a-B-Al-Si-O (cation ratio B:Al:Si = 39:37:24)
functional: ML-DFT-r2SCAN
remark: a learned potential made the glass
static dielectric constant: 4.90